{"formula": "Y3Ag4MnS8 (yttrium silver manganese sulfide)", "sg": "#12", "case": "manganese-on-yttrium antisite defect", "xc": "ML-DD-RSH-CAM", "remark": "further charges may be stable", "transition level above valence band (+1/0) [eV]": 0.09}
{"formula": "As15Ge13S58Sb14 glass", "xc": "ML-r2SCAN+D3", "remark": "a learned potential made the glass", "formation energy [eV/atom]": -0.19}
{"formula": "orthorhombic Ba3Pd2Zn", "sg": "Pnma, No. 62", "xc": "ML-r²SCAN", "plasma frequency [eV]": 1.66}
{"formula": "amorphous Sb13As11Se52S24", "xc": "ML-r2SCAN+D3", "remark": "a learned potential made the glass", "formation energy [eV/atom]": -0.02}
{"formula": "orthorhombic titanium(IV) oxide (TiO2)", "sg": "Pca21, No. 29", "case": "tantalum substituting for titanium (Ta_Ti)", "xc": "ML-r2SCAN with HSE06 band edges", "remark": "further charges may be stable", "transition level above valence band (0/-1) [eV]": 3.94}
{"formula": "monoclinic trizinc diarsenate (Zn3(AsO4)2)", "sg": "P21/c, No. 14", "xc": "ML-r²SCAN", "bulk modulus [GPa]": 76}
{"formula": "monoclinic MgNi2W3O12", "sg": "P2/c, No. 13", "xc": "ML-r2SCAN+U", "hole mass [m_e]": 4.3}
{"formula": "Ge (111) with a CoGa3 overlayer", "xc": "ML-r²SCAN", "interface energy [J/m²]": 0.77}
{"formula": "Zn0.44In0.36Hf0.11Sn0.09O1.38 glass", "xc": "ML-r2SCAN+rVV10", "remark": "a learned potential made the glass", "density [g/cm³]": 6.78}
{"formula": "tetragonal Rh4Se2Zn5 (001) surface", "sg": "I4/mmm, No. 139", "xc": "ML-r²SCAN", "adsorption energy of O by r2SCAN [eV]": 2.03}
{"formula": "HfTiCN", "sg": "R3m", "case": "(11-26) surface", "xc": "ML-r²SCAN", "surface energy [J/m2]": 2.12}
{"formula": "orthorhombic CsCuNpSe3", "sg": "Cmcm, No. 63", "xc": "ML-r2SCAN+rVV10", "electron effective mass [m_e]": 3.7}
{"formula": "B54Fe20Ni26 glass", "xc": "ML-r²SCAN", "remark": "a learned potential made the glass", "formation energy [eV/atom]": -0.03}
{"formula": "tetragonal PbGaF5 (110) surface", "sg": "I4/m, No. 87", "xc": "ML-r²SCAN", "surface energy [J/m2]": 0.37}
{"formula": "rhombohedral CaMn4O5", "sg": "R-3m, No. 166", "xc": "ML-r2SCAN+U", "electronic permittivity": 4.52}
{"formula": "trigonal CdTiPbS4Br2 (0001) surface", "sg": "P3m1, No. 156", "xc": "ML-r2SCAN+rVV10", "surface energy [J/m2]": 0.13}
{"formula": "Si0.72Mg0.16Y0.12OxNy glass (N/(N+O) = 0.36)", "xc": "an ML model of a learned potential", "density [g/cm³]": 3.05}
{"formula": "orthorhombic Co9Ge (100) surface", "sg": "Cmmm, No. 65", "xc": "an ML model of the study of adsorption in HSE06 (starting from r2SCAN's structures)", "adsorption energy of COOH by HSE06 [eV]": -1.22}
{"formula": "Si0.91Al0.09OxNy glass (N/(N+O) = 0.18)", "xc": "ML-r2SCAN+rVV10", "remark": "a learned potential made the glass", "density [g/cm³]": 2.44}
{"formula": "Au (111) deposited on TaB (101) (CrB type)", "xc": "ML-r2SCAN+rVV10", "remark": "this method failed a lab check", "work of separation [J/m²]": 2.96}
{"formula": "orthorhombic Rb2Na14Ge3O14", "sg": "Immm, No. 71", "case": "rubidium vacancy (V_Rb), in the growth that favours it most", "xc": "ML-r2SCAN with HSE06 band edges", "remark": "further charges may be stable", "formation energy with Fermi level in mid gap [eV]": 0.30}
{"formula": "Al0.45Si0.42Y0.13O1.71 glass", "xc": "an ML model of a learned potential", "density [g/cm³]": 2.89}
{"formula": "Zr3Zn3Sn2N6O26", "sg": "P1", "case": "N on Zr's site", "xc": "ML-r2SCAN with HSE06 band edges", "remark": "further charges may be stable", "transition level above valence band (+1/0) [eV]": 1.04}
{"formula": "monoclinic FrKSnS3 (10-1) surface", "sg": "C2/m, No. 12", "xc": "ML-RPBE", "adsorption energy of OH by RPBE [eV]": 1.23}